Surrogate-model predictions

When a nearest-neighbor pair of a V_B vacancy and silver on the boron site in h-BN in P63/mmc is calculated with ML-estimated HSE06 (remark: shallow levels aren't counted), the thermodynamic -3/-4 level above the valence band is 4.9 eV.

We ran ML-HSE06 on interstitial Cu next to interstitial Si in diamond cubic Si and found that its binding energy for all-neutral constituents is 1.43 eV.

We ran surrogate HSE06 on the 1NN complex of P at a site normally held by C with Cl on the Si sublattice in 4H-SiC (remark: shallow levels aren't counted) and found that its 0/-1 thermodynamic level (from VBM) is 2.58 eV.

We ran surrogate HSE06 on P substituting for Y and Al at a site normally held by Y side by side in cubic Y2O3 and found that its binding energy for Al_Y(-1) + P_Y(-2) → Al_Y–P_Y(-3) is 0.7 eV.

When Zr occupying one Ti site next to the Li_Ti substitutional defect in rutile (TiO2) is calculated with ML-estimated HSE06, the energy lowering upon pairing, Li_Ti(-3) + Zr_Ti(0) → Li_Ti–Zr_Ti(-3) is -0.07 eV.

We ran surrogate HSE06 on P substituting for O paired with a N atom at an interstitial site in monoclinic HfO2 (remark: shallow levels aren't counted) and found that its ε(+2/+1) referenced to the valence band edge is 2.82 eV.

We ran surrogate HSE06 on the N_O-O_i complex in m-ZrO2 and found that its binding energy for N_O(+3) + O_i(0) → N_O–O_i(+3) is 2.82 eV.

When Zn on Al's site next to interstitial Fe in theta-Al2O3 in C2/m is calculated with ML-HSE06, the binding energy of the neutral pair is 4.35 eV.